# Learned estimates of DFT results for real and hypothetical materials

C29H33BNO2V in #1 / ML-r2SCAN+rVV10 / electron band mass: 19.9 m0
Sr4ZrMn3Sn2S11 in #9 / ML-DFT-r2SCAN / electron band mass: 3.0 m0
Ba2MnV2O7Cl in #35 / ML-r2SCAN+U / electron band mass: 7.9 m0
PrRhS3 in Cmcm / ML-r2SCAN+rVV10 / electron band mass: 0.68 m0
Zn3Lu2WO9 in #164 / ML-DFT-r2SCAN / electron band mass: 1.45 m0
FeSb2SnO6 in P1 / ML-r2SCAN+U / electron band mass: 0.76 m0
MgTiN2 in #8 / ML-DFT-r2SCAN / electron band mass: 0.57 m0
K2Bi2Ga2O7 in P-1 / ML-DFT-r2SCAN / electron band mass: 1.04 m0
BaCrIO6 in #149 / ML-DFT-r2SCAN / electron band mass: 1.20 m0
K2LiMnH6 in #163 / ML-DFT-r2SCAN / electron band mass: 3.3 m0
Ba2Mn5Nb12O40 in #76 / ML-r2SCAN+U / electron band mass: 8.2 m0
SrRuH8 in I-4m2 / ML-DFT-r2SCAN / electron band mass: 1.00 m0
AgAsOSe in P21 / ML-DFT-r2SCAN / electron band mass: 0.78 m0
LaI2 in #194 / ML-r2SCAN+rVV10 / electron band mass: 1.26 m0
Ca2PaP3 in #71 / ML-DFT-r2SCAN / electron band mass: 0.77 m0
C14H28N2O4 in P-1 / ML-DFT-r2SCAN / electron band mass: 4.9 m0
LiMn2(PO4)3 in #14 / ML-r2SCAN+U / electron band mass: 2.46 m0
Rb4SrCl6 in #63 / ML-r2SCAN+rVV10 / electron band mass: 0.48 m0
KNaMo3O10 in #62 / ML-r2SCAN+U / electron band mass: 2.9 m0
Th2HBr3Cl4 in #166 / ML-r2SCAN+rVV10 / electron band mass: 11.6 m0
KAlSi2S6 in #2 / ML-r2SCAN+rVV10 / electron band mass: 0.90 m0
Li2HgGeSe4 in #33 / ML-DFT-r2SCAN / electron band mass: 0.264 m0
Tl6I2BrClF2 in #1 / ML-r2SCAN+U+rVV10 / electron band mass: 0.53 m0
CaAl2HfO6 in #31 / ML-DFT-r2SCAN / electron band mass: 1.81 m0
BaZn2O3 in Cmc21 / ML-DFT-r2SCAN / electron band mass: 0.33 m0
Au2H5P11O2 in P-1 / ML-r2SCAN+rVV10 / electron band mass: 0.77 m0
AlPSe3S in C2/m / ML-r2SCAN+rVV10 / electron band mass: 0.59 m0
β-Gd2Mo3O12 in #113 / ML-r2SCAN+U / electron band mass: 2.05 m0
Sr5Ti2N6 in #12 / ML-HSE06 with spin-orbit coupling where it matters, over all directions / electron band mass: 0.60 m0
ZnGaSbTe in #164 / ML-r2SCAN+rVV10 / electron band mass: 0.091 m0
MgMnTi(PCl4)2F2 in #1 / ML-r2SCAN+U / electron band mass: 16.4 m0
HgCdRe2O8 in C2/m / ML-r2SCAN+rVV10 / electron band mass: 2.73 m0